Learned estimates of DFT results for possibly hypothetical materials

formula; symmetry; case; method; result
tetragonal TiAlSbO₆(100) slab; P4₂nm; from the bulk band edges; ML-r²SCAN; CBM depth below vacuum 5.97 eV
trigonal RhKCaF₆; P-31c; -; ML-r²SCAN; band gap pressure coefficient 19 meV/GPa
tetragonal Cd₂OS; I-42d; -; ML-r²SCAN; hole mass parallel to the c-axis 0.99 m_e
monoclinic TlLi₃BaS₄; P2₁/c; -; ML-r²SCAN; E_coh 3.66 eV per atom